{"formula": "Fm-3m ZrN(100) on Cmcm ZrSi(111), fit 4", "xc": "ML-r2SCAN+rVV10", "remark": "this method failed a lab check", "W_sep [J m-2]": 2.01}
{"formula": "Ni₃C (10-14)/SrCuAs (10-10) interface", "xc": "ML-r2SCAN+rVV10", "remark": "this method failed a lab check", "W_sep [J m-2]": 2.36}
{"formula": "P4/mmm TiAl(110) on Pnma CaZrO3(010), fit 2", "xc": "ML-r2SCAN+rVV10", "remark": "this method failed a lab check", "W_sep [J m-2]": 1.87}
{"formula": "CrGeTe₃ (0001)/Th₃N₄ (0001) interface", "xc": "ML-r2SCAN+rVV10", "remark": "this method failed a lab check", "W_sep [J m-2]": 0.46}
{"formula": "P3121 Te(10-10) on Pnma BaCeO3(010)", "xc": "ML-r2SCAN+rVV10", "remark": "this method failed a lab check", "W_sep [J m-2]": 0.53}
{"formula": "XeF₄ (10-2)/ZnO (10-10) interface", "xc": "ML-r2SCAN+rVV10", "remark": "this method failed a lab check", "W_sep [J m-2]": 0.93}
{"formula": "P63/mmc NbSe2(0001) on Fm-3m Rb2SnCl6(110)", "xc": "ML-r2SCAN+rVV10", "remark": "this method failed a lab check", "W_sep [J m-2]": 0.19}
{"formula": "Ni₃S₂ (10-11)/PaN (111) interface", "xc": "ML-r2SCAN+rVV10", "remark": "this method failed a lab check", "W_sep [J m-2]": 3.49}
{"formula": "V₂O₅ (001)/IrF₃ (01-12) interface", "xc": "ML-r2SCAN+rVV10", "remark": "this method failed a lab check", "W_sep [J m-2]": 0.95}
{"formula": "ErAs (100)/PrMg (100) interface", "xc": "ML-r2SCAN+rVV10", "remark": "this method failed a lab check", "W_sep [J m-2]": 1.44}
{"formula": "TiB (001)/CaPtF₆ (01-12) interface", "xc": "ML-r2SCAN+rVV10", "remark": "this method failed a lab check", "W_sep [J m-2]": 5.32}
{"formula": "CoGa (110)/CsPbF₃ (100) interface", "xc": "ML-r2SCAN+rVV10", "remark": "this method failed a lab check", "W_sep [J m-2]": 0.51}
{"formula": "Im-3m Ta(110) on Pm-3m SrMg(110), fit 2", "xc": "ML-r2SCAN+rVV10", "remark": "this method failed a lab check", "W_sep [J m-2]": 2.15}
{"formula": "trigonal Si₃N₄ (10-10)/AlAsO₄ (10-12) interface, fit 2", "xc": "ML-r2SCAN+rVV10", "remark": "this method failed a lab check", "W_sep [J m-2]": 3.05}
{"formula": "Fe (100)/Ho₂O₃ (110) interface", "xc": "ML-r2SCAN+rVV10", "remark": "this method failed a lab check", "W_sep [J m-2]": 1.53}
{"formula": "V₃Sb (100)/TiB₂ (0001) interface", "xc": "ML-r2SCAN+rVV10", "remark": "this method failed a lab check", "W_sep [J m-2]": 5.19}
{"formula": "CaCl₂ (010)/ZnSiAs₂ (110) interface", "xc": "ML-r2SCAN+rVV10", "remark": "this method failed a lab check", "W_sep [J m-2]": 0.46}
{"formula": "InGaAs₂ (100) [zincblende (110)]/HoNiSb (110) interface", "xc": "ML-r2SCAN+rVV10", "remark": "this method failed a lab check", "W_sep [J m-2]": 1.73}
{"formula": "FeAl₃Si₂ (001)/tetragonal BaTiO₃ (110) interface, fit 2", "xc": "ML-r2SCAN+rVV10", "remark": "this method failed a lab check", "W_sep [J m-2]": 1.96}
{"formula": "NbP (101)/Al₄SiC₄ (10-10) interface", "xc": "ML-r2SCAN+rVV10", "remark": "this method failed a lab check", "W_sep [J m-2]": 2.62}
{"formula": "Ca₃SnO (110)/SrTiO₃ (100) interface", "xc": "ML-r2SCAN+rVV10", "remark": "this method failed a lab check", "W_sep [J m-2]": 1.53}
{"formula": "I4/mmm La2BiO2(101) on P63/mmc Ti2InN(10-10)", "xc": "ML-r2SCAN+rVV10", "remark": "this method failed a lab check", "W_sep [J m-2]": 1.07}
{"formula": "Fm-3m YN(100) on Aem2 Bi2TeO5(100)", "xc": "ML-r2SCAN+rVV10", "remark": "this method failed a lab check", "W_sep [J m-2]": 0.88}
{"formula": "P21/m MoTe2(001) on R-3m Ca2AsI(0001)", "xc": "ML-r2SCAN+rVV10", "remark": "this method failed a lab check", "W_sep [J m-2]": 0.13}